# Predictions of a model fitted to DFT for known or invented materials (not calculations)

With ML-r2SCAN+rVV10 with HSE06 band edges, we obtain for KF(100) with a Nb(110) overlayer (remark: this method failed a lab check) a φBn of 1.50 eV.
With ML-r2SCAN+rVV10 with HSE06 band edges, we obtain for Ccce AuSn4(110) on I4/mmm Ba2PbO4(112) (remark: this method failed a lab check) a φBn of -0.09 eV.
Calculations on Pm-3m Cu3Au(100) on Fm-3m CaF2(110) with ML-r2SCAN+rVV10 with HSE06 band edges (remark: this method failed a lab check) yield a φBn of 3.52 eV.
Calculations on P63/mmc Hf(10-10) on P21/c Ba2Bi2O5(100) with ML-r2SCAN+rVV10 with HSE06 band edges (remark: this method failed a lab check) yield a φBn of 0.51 eV.
Calculations on P63/mmc Sm(0001) on F-43m CdS(110) with ML-r2SCAN+rVV10 with HSE06 band edges (remark: this method failed a lab check; 4f levels left out) yield a φBn of -0.05 eV.
With ML-r2SCAN+rVV10 with HSE06 band edges, we obtain for Pm-3m LaMg(100) on F-43m InAs(110) (remark: this method failed a lab check) a φBn of -0.33 eV.
With ML-r2SCAN+rVV10 with HSE06 band edges, we obtain for PbS(110) with an A15 V3Al(110) overlayer (remark: this method failed a lab check) a φBn of -0.06 eV.
With ML-r2SCAN+rVV10 with HSE06 band edges, we obtain for SrZnF4(101) with a CrSb(10-10) overlayer (remark: this method failed a lab check) a φBn of 2.61 eV.
With ML-r2SCAN+rVV10 with HSE06 band edges, we obtain for hexagonal GaN(0001)A with a FeNi3(111) overlayer (remark: this method failed a lab check) a φBn of 1.51 eV.
Calculations on Cu2MgSiSe4(010) with a TiAl3(101) overlayer with ML-r2SCAN+rVV10 with HSE06 band edges (remark: this method failed a lab check) yield a φBn of 0.96 eV.
With ML-r2SCAN+rVV10 with HSE06 band edges, we obtain for BeO(10-10) with a LiGa(110) overlayer (remark: this method failed a lab check) a φBn of 4.71 eV.
With ML-r2SCAN+rVV10 with HSE06 band edges, we obtain for InGaAs2(100) [zincblende (110)] with a RuAl(100) overlayer, fit 2 (remark: this method failed a lab check) a φBn of 0.03 eV.
Calculations on AlGaAs2(001) [zincblende (100)] with a CoSn2(101) overlayer with ML-r2SCAN+rVV10 with HSE06 band edges (remark: this method failed a lab check) yield a φBn of 1.08 eV.
Calculations on InNbO4(010) with a Cu3Ge(100) overlayer with ML-r2SCAN+rVV10 with HSE06 band edges (remark: this method failed a lab check) yield a φBn of 1.42 eV.
With ML-r2SCAN+rVV10 with HSE06 band edges, we obtain for Cmcm TiSi2(010) on C2/m Ga2O3(100) (remark: this method failed a lab check) a φBn of -0.01 eV.
Calculations on LiTa3O8(010) with a TaB2(10-11) overlayer with ML-r2SCAN+rVV10 with HSE06 band edges (remark: this method failed a lab check) yield a φBn of 0.61 eV.
With ML-r2SCAN+rVV10 with HSE06 band edges, we obtain for CaSe(100) with a NiSi(001) overlayer (remark: this method failed a lab check) a φBn of 0.97 eV.
With ML-r2SCAN+rVV10 with HSE06 band edges, we obtain for LaGaO3(001) with a Ho(10-11) overlayer (remark: this method failed a lab check; 4f levels left out) a φBn of 1.30 eV.
With ML-r2SCAN+rVV10 with HSE06 band edges, we obtain for P63/mmc Ta2GaC(0001) on R3c BiFeO3(11-20) (remark: this method failed a lab check) a φBn of 1.14 eV.
Calculations on AlGa3N4(010) [wurtzite (11-20)] with a Ti2O(10-10) overlayer with ML-r2SCAN+rVV10 with HSE06 band edges (remark: this method failed a lab check) yield a φBn of 1.05 eV.
Calculations on AlN(0001)A with a TaC(100) overlayer with ML-r2SCAN+rVV10 with HSE06 band edges (remark: this method failed a lab check) yield a φBn of 2.61 eV.
With ML-r2SCAN+rVV10 with HSE06 band edges, we obtain for Fm-3m Ag(111) on P63/mmc CaIn2P2(0001) (remark: this method failed a lab check) a φBn of 1.20 eV.
With ML-r2SCAN+rVV10 with HSE06 band edges, we obtain for ScNbO4(010) with a WC(11-20) overlayer (remark: this method failed a lab check) a φBn of 0.91 eV.
Calculations on trigonal La2O3(0001) with a NiSi(011) overlayer with ML-r2SCAN+rVV10 with HSE06 band edges (remark: this method failed a lab check) yield a φBn of 1.60 eV.
Calculations on BaSe3(100) with an YPd3(100) overlayer with ML-r2SCAN+rVV10 with HSE06 band edges (remark: this method failed a lab check) yield a φBn of 1.08 eV.
With ML-r2SCAN+rVV10 with HSE06 band edges, we obtain for CaMgC2O6(10-14) with a PdSb2(100) overlayer (remark: this method failed a lab check) a φBn of 3.65 eV.
Calculations on Fm-3m Pd(111) on Fd-3m La2Zr2O7(110) with ML-r2SCAN+rVV10 with HSE06 band edges (remark: this method failed a lab check) yield a φBn of 2.74 eV.
With ML-r2SCAN+rVV10 with HSE06 band edges, we obtain for ZnSb2O6(101) with a Sc5Ge3(0001) overlayer (remark: this method failed a lab check) a φBn of -0.50 eV.
Calculations on P-6m2 WN(10-10) on Fm-3m ZrO2(110) with ML-r2SCAN+rVV10 with HSE06 band edges (remark: this method failed a lab check) yield a φBn of 1.21 eV.
Calculations on BeSe(100) with a V3B4(001) overlayer with ML-r2SCAN+rVV10 with HSE06 band edges (remark: this method failed a lab check) yield a φBn of 1.60 eV.
With ML-r2SCAN+rVV10 with HSE06 band edges, we obtain for CaMg2Sb2(0001) with a Hf5Ge3(10-10) overlayer (remark: this method failed a lab check) a φBn of 0.29 eV.
Calculations on Lu2Si2O7(110) with a Ni3P(110) overlayer with ML-r2SCAN+rVV10 with HSE06 band edges (remark: this method failed a lab check) yield a φBn of 2.63 eV.